# Machine-learning estimates for real and hypothetical materials

When the Li vacancy (VLi) in LiZn₄P₃ [R3̄m] (optimal growth conditions for forming the defect) is calculated with ML-r²SCAN with HSE06 band edges (remark: further charges may be stable), the formation energy with the Fermi level at midgap is -0.32 eV.